Estimated by a model fitted to DFT

| formula | space group | case | method | remark | result |
|---|---|---|---|---|---|
| 2H-WSe2 | - | complex of the As_Se substitutional defect and substitutional P on the Se site at nearest-neighbour separation | ML-estimated HSE06 | shallow levels aren't counted | ε(0/-1) referenced to the valence band edge 0.4 eV |
| cubic BAs | - | As on B's site next to Hf on B's site | ML-estimated HSE06 | shallow levels aren't counted | +3/+2 charge-state transition energy above the VBM 0.36 eV |
| baddeleyite-type hafnium oxide | - | manganese interstitial defect next to a vanadium interstitial defect | ML-HSE06 | shallow levels aren't counted | (5+/4+) transition level above the valence band 1.83 eV |
| 4H-SiC | P63mc | extra C atom between lattice sites and the Ti-on-Si substitution side by side | ML-predicted HSE06 | shallow levels aren't counted | transition level above valence band (-1/-2) 2.74 eV |
| α-quartz SiO2 | - | Sn on the Si site next to interstitial Fe | estimated HSE06 | shallow levels aren't counted | (+2/+1) level measured from the valence band maximum 1.43 eV |
| beta-Si3N4 | - | Ga_N substitutional defect adjacent to a single K interstitial | ML-HSE06 | shallow levels aren't counted | position of the +3/+2 level above the VBM 0.43 eV |
| wurtzite GaN | - | vacancy left by a missing Ga atom paired with Si at a site normally held by Ga at nearest-neighbour distance | ML-HSE06 | shallow levels aren't counted | 0/-1 charge-state transition energy above the VBM 1.49 eV |
| cubic InP | F-43m | C substituting for P next to the Ga_P substitutional defect | ML-predicted HSE06 | shallow levels aren't counted | transition level above valence band (+3/+1) 0.31 eV |
| monoclinic ZrO2 | - | nearest-neighbor pair of P in place of one O atom and an In_Zr substitution | ML-HSE06 | shallow levels aren't counted | energy of the +4/+2 transition above the valence band top 2.39 eV |
| Cu2O | Pn-3m | complex of the S-on-O substitution and a single Hf atom replacing Cu at nearest-neighbour separation | estimated HSE06 | shallow levels aren't counted | +1/0 ionization level above the VBM 1.63 eV |
| zinc-blende GaAs | F-43m | Ge on Ga's site next to N on As's site | estimated HSE06 | shallow levels aren't counted | transition level above valence band (0/-1) 1.13 eV |
| zinc-blende AlAs | - | F on As's site next to F on As's site | surrogate HSE06 | shallow levels aren't counted | 0/-2 thermodynamic level (from VBM) 2 eV |
| beta-Ga2O3 | - | complex of a Cl atom occupying an O site and Li at a Ga site | estimated HSE06 | shallow levels aren't counted | +1/0 ionization level above the VBM 1.15 eV |
| diamond (C) | - | Sn_C-Ni_i pair | ML-HSE06 | shallow levels aren't counted | transition level above valence band (+1/0) 2.1 eV |
| θ-Al2O3 | - | first-neighbour pair formed by one As atom in place of a host O atom and F on the O sublattice | ML-estimated HSE06 | shallow levels aren't counted | ε(+1/0) above the valence band maximum 2.56 eV |
| SiGe, ordered as zinc blende (the real alloy is random) | - | Ca-on-Si substitution next to Lu at a site normally held by Si | ML-estimated HSE06 | shallow levels aren't counted | position of the 0/-1 level above the VBM 0.29 eV |
| BN | F-43m | vacancy of B next to interstitial Mn | ML-predicted HSE06 | shallow levels aren't counted | thermodynamic charge transition level (+2/+1) from the valence band 1.08 eV |
| HfZrO4 | Pc | arsenic on the hafnium site paired with a C_i interstitial, an ordered alloy | surrogate HSE06 | shallow levels aren't counted | +1/-1 level, VBM-referenced 3.39 eV |
| cubic Sc2O3 | Ia-3 | complex of a barium atom occupying a scandium site and substitutional zinc on the scandium sublattice | ML-predicted HSE06 | shallow levels aren't counted | ε(-1/-2) − E_V 1.84 eV |
| Si2N2O | Cmc21 | N_O substitution beside As on the O site | surrogate HSE06 | shallow levels aren't counted | E(+3/+2) − E_VBM 0.08 eV |
| hexagonal La2O3 | - | Ga_O-O_i pair | ML-predicted HSE06 | shallow levels aren't counted | transition level above valence band (-4/-5) 5.04 eV |
| cubic Y2O3 | Ia-3 | Ti replacing an Y atom next to interstitial K | estimated HSE06 | shallow levels aren't counted | (+2/+1) level measured from the valence band maximum 3.51 eV |
| bixbyite In2O3 | - | calcium substituting for indium paired with tin at an indium site | ML-predicted HSE06 | shallow levels aren't counted | ε(+1/0) − E_V 0.36 eV |
| silicon | - | S_Si-Mn_i pair | ML-HSE06 | shallow levels aren't counted | ε(+1/0) above the valence band maximum 1.03 eV |
| germanium | - | Ag on Ge's site next to N on Ge's site | estimated HSE06 | shallow levels aren't counted | -1/-2 ionization level above the VBM 0.72 eV |
| 2H-AlN | - | P_Al substitutional defect next to the Fe interstitial | surrogate HSE06 | shallow levels aren't counted | transition level above valence band (+3/+2) 1.98 eV |
| zircon, ZrSiO4 | - | Te occupying one O site adjacent to the Si monovacancy | ML-HSE06 | shallow levels aren't counted | ε(-1/-2) − E_V 3.46 eV |
| wurtzite BeO | - | complex of Ge substituting for Be and a V_Be vacancy | ML-predicted HSE06 | shallow levels aren't counted | +2/+1 ionization level above the VBM 0.51 eV |
| 2H-MoS2 | - | single Be atom replacing Mo adjacent to Ti at a site normally held by Mo | surrogate HSE06 | shallow levels aren't counted | thermodynamic -1/-2 level above the valence band 0.69 eV |